# Approximate values from a learned model for known or invented materials (not first-principles results)

[ML-r2SCAN+U] monoclinic Mg3S4O10Cl2 (C2/m): hole mass = 5.5 m_e
[ML-RPBE] κ-Hf9Mo4Si, (0001) slab: adsorption energy of COOH by RPBE = -2.52 eV
[ML-r2SCAN+rVV10] monoclinic cesium hexabromoselenate(IV) (P2_1/m): formation energy = -1.09 eV/atom
[ML-r2SCAN meta-GGA] orthorhombic Ta3Ir12Ge2 (Amm2): predicted band gap = 0.00 eV